Ge<sub>24</sub>As<sub>9</sub>Se<sub>67</sub> glass; ML-r2SCAN with HSE06's shift (remark: a learned potential made the glass; this method failed a lab check); predicted Tauc gap 1.7 eV
amorphous Si63Hf37 oxide; ML-r2SCAN with HSE06's shift (remark: a learned potential made the glass; this method failed a lab check); predicted Tauc gap 6.2 eV
Ag<sub>16</sub>Si<sub>52</sub>S<sub>28</sub>Te<sub>4</sub> glass; ML-r2SCAN with HSE06's shift (remark: a learned potential made the glass; this method failed a lab check); predicted Tauc gap 1.0 eV
amorphous Ge38Te45In17; ML-r2SCAN with HSE06's shift (remark: a learned potential made the glass; this method failed a lab check); predicted Tauc gap 0.3 eV
67.4HfO<sub>2</sub>-20.2ZrO<sub>2</sub>-7.3Ta<sub>2</sub>O<sub>5</sub>-5.1Al<sub>2</sub>O<sub>3</sub> glass (mol%); ML-r2SCAN with HSE06's shift (remark: a learned potential made the glass; this method failed a lab check); predicted Tauc gap 5.1 eV
Si<sub>0.67</sub>Al<sub>0.33</sub>O<sub>1.289</sub>N<sub>0.364</sub> glass; ML-r2SCAN with HSE06's shift (remark: a learned potential made the glass; this method failed a lab check); predicted Tauc gap 5.8 eV
50.5ZrO<sub>2</sub>-31.9TiO<sub>2</sub>-9.9La<sub>2</sub>O<sub>3</sub>-7.7BaO glass (mol%); ML-r2SCAN with HSE06's shift (remark: a learned potential made the glass; this method failed a lab check); predicted Tauc gap 4.5 eV
55Y<sub>2</sub>O<sub>3</sub>·45Sc<sub>2</sub>O<sub>3</sub> glass; ML-r2SCAN with HSE06's shift (remark: a learned potential made the glass; this method failed a lab check); predicted Tauc gap 5.4 eV
amorphous Ta74B22Ga4 oxide; ML-r2SCAN with HSE06's shift (remark: a learned potential made the glass; this method failed a lab check); predicted Tauc gap 4.8 eV
Si<sub>20</sub>Te<sub>72</sub>S<sub>8</sub> glass; ML-r2SCAN with HSE06's shift (remark: a learned potential made the glass; this method failed a lab check); predicted Tauc gap 0.8 eV
Si<sub>0.63</sub>La<sub>0.31</sub>Y<sub>0.06</sub>O<sub>0.797</sub>N<sub>0.679</sub> glass; ML-r2SCAN with HSE06's shift (remark: a learned potential made the glass; this method failed a lab check); predicted Tauc gap 4.4 eV
amorphous Sb16Ge17Te34S33; ML-r2SCAN with HSE06's shift (remark: a learned potential made the glass; this method failed a lab check); predicted Tauc gap 1.0 eV
35La<sub>2</sub>O<sub>3</sub>-31.7Al<sub>2</sub>O<sub>3</sub>-33.3HfO<sub>2</sub> glass (mol%); ML-r2SCAN with HSE06's shift (remark: a learned potential made the glass; this method failed a lab check); predicted Tauc gap 5.7 eV
Si<sub>0.47</sub>Sr<sub>0.34</sub>Zr<sub>0.19</sub>O<sub>0.865</sub>N<sub>0.53</sub> glass; ML-r2SCAN with HSE06's shift (remark: a learned potential made the glass; this method failed a lab check); predicted Tauc gap 3.9 eV
Na<sub>0.83</sub>Nb<sub>0.17</sub>O<sub>0.621</sub>N<sub>0.146</sub> glass; ML-r2SCAN with HSE06's shift (remark: a learned potential made the glass; this method failed a lab check); predicted Tauc gap 3.4 eV
85.1TiO<sub>2</sub>-6.4Ta<sub>2</sub>O<sub>5</sub>-8.5HfO<sub>2</sub> glass (mol%); ML-r2SCAN with HSE06's shift (remark: a learned potential made the glass; this method failed a lab check); predicted Tauc gap 4.1 eV
Sn<sub>0.75</sub>Zr<sub>0.25</sub>O<sub>1.381</sub>N<sub>0.413</sub> glass; ML-r2SCAN with HSE06's shift (remark: a learned potential made the glass; this method failed a lab check); predicted Tauc gap 2.5 eV
72.4Li<sub>2</sub>O-27.6SiO<sub>2</sub> glass (mol%); ML-r2SCAN with HSE06's shift (remark: a learned potential made the glass; this method failed a lab check); predicted Tauc gap 5.5 eV
75HfO<sub>2</sub>·17SnO<sub>2</sub>·8ZrO<sub>2</sub> glass; ML-r2SCAN with HSE06's shift (remark: a learned potential made the glass; this method failed a lab check); predicted Tauc gap 4.7 eV
amorphous Zr66Si26Y8 oxide; ML-r2SCAN with HSE06's shift (remark: a learned potential made the glass; this method failed a lab check); predicted Tauc gap 5.3 eV
77.8SiO<sub>2</sub>-11.1Lu<sub>2</sub>O<sub>3</sub>-11.1HfO<sub>2</sub> glass (mol%); ML-r2SCAN with HSE06's shift (remark: a learned potential made the glass; this method failed a lab check); predicted Tauc gap 6.3 eV
93ZrO<sub>2</sub>-7WO<sub>3</sub> glass (mol%); ML-r2SCAN with HSE06's shift (remark: a learned potential made the glass; this method failed a lab check); predicted Tauc gap 4.5 eV
97Ta<sub>2</sub>O<sub>5</sub>·3Nb<sub>2</sub>O<sub>5</sub> glass; ML-r2SCAN with HSE06's shift (remark: a learned potential made the glass; this method failed a lab check); predicted Tauc gap 4.6 eV
amorphous Zr57B22Mg21 oxynitride with 54% N; ML-r2SCAN with HSE06's shift (remark: a learned potential made the glass; this method failed a lab check); predicted Tauc gap 3.2 eV